Estimates, from a fitted model

For each compound: ML-estimated ionization energy [eV]; ML-estimated atomic volume [Å³/atom]; ML-estimated thermal conductivity k [W/(cm K)]
CsNa$_{3}$FeSbAs | 2.47, 29.8, 0.010
AsS$_{3}$Y | 6.28, 22.7, 0.013
FSe (C2/c) | 7.44, 20.7, 0.016
Y0.6Lu1.4O3 | 6.14, 14.31, 0.077
CI0.2Br0.8N (R3m) | 7.83, 23.6, 0.028
HfH6CI3N | 5.67, 18.57, 0.013
CsK$_{2}$P | 1.74, 35.0, 0.0074
Y$_{4}$CuC$_{2}$Cl$_{4}$O$_{10}$ | 7.41, 14.93, 0.026